None of the values below was calculated or measured; each is a machine-learned estimate of what the named method would yield. Some random noise has been added.

The entry for the nearest-neighbour pair of the Ge-on-Sn substitution and an extra Au atom between lattice sites in SnO (remark: all defects neutral) records the estimated HSE06 pair binding energy as about 0.3 eV.
The pair stabilization energy (energy saved by combining two neutral defects into a neutral complex) that estimated HSE06 assigns to the nearest-neighbour configuration of a single Re atom replacing Si and the P_Ge substitutional defect in SiGe, ordered as zinc blende (the real alloy is random) is 2.0 eV.
For B-ended ScB2(11-21) (aluminium diboride structure) coated with Sb(0001), with F at a coverage of 1.33 ML at the boundary (remark: this method has passed no lab check, and failed one on pairs that react), we find the estimated r2SCAN+rVV10 relaxed interfacial work of separation to be 0.36 J/m2.
Here the total binding energy (fully separated minus clustered, neutral charge states throughout) for a dopant-vacancy complex of composition S2V in silicon is given by estimated HSE06 as 5.5 eV.
